## B2 PrHg(100)/rhombohedral RbNdSe2(0001) Schottky contact
ML-r2SCAN+rVV10 with HSE06 band edges results
remark: this method failed a lab check; 4f levels left out
n-type Schottky barrier: 2.15 eV

## zinc phosphate (Zn3(PO4)2) [R-3m], T = 300 K
ML-DFT (r2SCAN) results
κ_L (isotopically pure): 2.22 W m⁻¹ K⁻¹